Learned estimates of DFT results for known or invented materials (not simulated directly):

- P63/mmc MnTe(10-12) on I-42d CuInSe2(103): ML-r2SCAN+rVV10 with HSE06 band edges valence-band edge of the film above that of the substrate 0.40 eV
- GaAs(111)B/Si(100) junction, coincidence cell 4: ML-r2SCAN+rVV10 with HSE06 band edges valence-band edge of the film above that of the substrate 0.13 eV
- LaSeF(0001)/WS<sub>2</sub>(0001) junction: ML-r2SCAN+rVV10 with HSE06 band edges valence-band edge of the film above that of the substrate 0.66 eV
- Pnma CaTiO3(010) on Fm-3m NaI(100): ML-r2SCAN+rVV10 with HSE06 band edges valence-band edge of the film above that of the substrate -1.77 eV
- NaH(100)/BaS(100) junction: ML-r2SCAN+rVV10 with HSE06 band edges valence-band edge of the film above that of the substrate -0.28 eV
- C2/m As2Te3(001) on P63/mmc MoSe2(0001): ML-r2SCAN+rVV10 with HSE06 band edges valence-band edge of the film above that of the substrate 0.49 eV
- P-4m2 CdZnTe2(112) [zincblende (110)] on F-43m CdTe(110): ML-r2SCAN+rVV10 with HSE06 band edges valence-band edge of the film above that of the substrate 0.12 eV
- CdAs<sub>2</sub>(100)/AcOCl(001) junction, coincidence cell 2: ML-r2SCAN+rVV10 with HSE06 band edges valence-band edge of the film above that of the substrate 3.12 eV
- Ag<sub>2</sub>GeS<sub>3</sub>(010)/Si(110) junction: ML-r2SCAN+rVV10 with HSE06 band edges valence-band edge of the film above that of the substrate -0.43 eV
- SrAl<sub>4</sub>O<sub>7</sub>(100)/BaO(100) junction: ML-r2SCAN+rVV10 with HSE06 band edges valence-band edge of the film above that of the substrate -1.58 eV
- TmNiSb(110)/ZrOS(110) junction: ML-r2SCAN+rVV10 with HSE06 band edges (remark: 4f levels left out) valence-band edge of the film above that of the substrate 2.53 eV
- MgBr<sub>2</sub>(0001)/BaSiF<sub>6</sub>(11-20) junction: ML-r2SCAN+rVV10 with HSE06 band edges valence-band edge of the film above that of the substrate 2.47 eV
- CsAu(100)/CuInSe<sub>2</sub>(110) junction: ML-r2SCAN+rVV10 with HSE06 band edges valence-band edge of the film above that of the substrate -0.17 eV
- BaPdS<sub>2</sub>(110)/CuGaSe<sub>2</sub>(103) junction: ML-r2SCAN+rVV10 with HSE06 band edges valence-band edge of the film above that of the substrate -0.31 eV
- hexagonal MoS<sub>2</sub>(0001)/Cu<sub>2</sub>O(110) junction, coincidence cell 2: ML-r2SCAN+rVV10 with HSE06 band edges valence-band edge of the film above that of the substrate -0.31 eV
- Ca<sub>2</sub>Pt<sub>3</sub>O<sub>8</sub>(0001)/ScN(100) junction: ML-r2SCAN+rVV10 with HSE06 band edges valence-band edge of the film above that of the substrate -1.48 eV